- CsScO₂ in R3̄m, #166, (101̄4) surface plane: ML-r²SCAN+rVV10 ionization potential 3.27 eV
- MgGa3Sb8Te4 in P4/mmm: ML-r²SCAN+rVV10 K0 52 GPa